# A fitted model's guesses

| Crystal | Space group | System | Method | Remark | Result |
|---|---|---|---|---|---|
| Cr(110)/NaTaO3(010) (orthorhombic perovskite structure) stack | - | - | ML-r2SCAN+rVV10 | this method failed a lab check | work of separation 0.90 J/m² |
| AlP0.375As0.625/Hg0.4375Zn0.25Mg0.3125S0.3125Se0.6875, coherently strained to (001)-oriented AlAs | - | - | ML-HSE06 with spin–orbit coupling | this method failed a lab check | hole barrier from the first layer into the second 0.25 eV |
| gallium-germanium-arsenic-tellurium glass (12 at.% Ga, 29 at.% Ge, 29 at.% As and 30 at.% Te) | - | - | ML-HSE | a learned potential made the glass | predicted gap without tail states 1.46 eV |
| AgAl3Ca9N3 | P-3m1 | (10-10) face | ML-GGA-PBEsol | - | surface energy 0.74 J/m² |
| V3B2 contact to CdTe(001) | - | - | ML-r2SCAN with HSE06 band edges | this method failed a lab check | electron barrier 0.36 eV |
| Al2BaSe7 | P-6m2 | - | ML-r2SCAN and r2SCAN+rVV10 | - | electronic permittivity 6.02 |
| AlGa3GeSe4Si3 | Cmcm | - | ML-r2SCAN+rVV10 | - | bulk modulus 41.7 GPa |
| Y2VAu3 | P63/mmc | - | ML-r²SCAN | - | bulk modulus 104 GPa |
| AgCuSb2Te2S2 | Pm | (10-1) surface | ML-r²SCAN | - | ionization potential 4.85 eV |
| MnPSe4 | C2/m | (010) face | ML-r2SCAN+rVV10 | - | work function 5.51 eV |
| amorphous Hf88Mo12 oxide | - | - | ML-r2SCAN with HSE06's shift | a learned potential made the glass; this method failed a lab check | predicted Tauc gap 4.00 eV |
| BaCdMo2O12Sn2 | P312 | - | ML-r²SCAN | - | mean lattice thermal conductivity with one isotope of each element at 300 K by the Boltzmann equation in r2SCAN 2.08 W/(m K) |